Estimated by a model fitted to DFT

compound  theory  remark  work of separation [J m⁻²]
Au(001)/Ti-terminated Ti2GaC(0001)  ML-r2SCAN+rVV10  this method has passed no lab check, and failed one on pairs that react  4.53
W(110) on TeO2(101) (paratellurite structure)  ML-r2SCAN+rVV10  this method failed a lab check: a work of adhesion's change between two substrates  2.91
ThNi2(10-10) deposited on IrP3(110)  ML-r2SCAN+rVV10  this method failed a lab check: work of separation  4.14
V3Sb(100) deposited on NbAs(103)  ML-r2SCAN+rVV10  -  2.94
Fm-3m LaTe(100) on Pm-3n Mo3Ge(100)  ML-r2SCAN+rVV10  -  1.97
MgSiN2(010) deposited on Ca2Ta2O7(100)  ML-r2SCAN+rVV10  -  1.49
I41/amd Sn(100) on Pm-3m CuAu3(110)  ML-r2SCAN+rVV10  -  1.89
YTaO4(010) deposited on Li2S(111)  ML-r2SCAN+rVV10  -  0.74
Ir2Si(001) deposited on Ge(111)  ML-r2SCAN+rVV10  this method failed a lab check: work of separation  2.71
Cr3C2(100) deposited on MoN(10-10)  ML-r2SCAN+rVV10  -  4.64
P6/mmm ThNi2(10-11) on I4/mcm Hf2Si(211)  ML-r2SCAN+rVV10  -  3.45
Ru(10-10) deposited on NaMgF3(010)  ML-r2SCAN+rVV10  this method failed a lab check: work of separation  0.71